Estimates from a network trained on simulations for possibly hypothetical materials (not first-principles results):

When the (001) face of YNi5Ge3 [Pnma, no. 62] is calculated with ML-r²SCAN, the work function Φ is 4.0 eV.

When the (211) face of CoGa3 [Pm-3m, no. 221] is calculated with ML-r²SCAN+rVV10, the work function Φ is 4.5 eV.

When the (010) face of Pb3PuO [Cmcm, no. 63] is calculated with ML-r²SCAN, the work function Φ is 3.7 eV.

When the (111) face of CoPtB [P4/mbm, no. 127] is calculated with ML-r²SCAN, the work function Φ is 5.1 eV.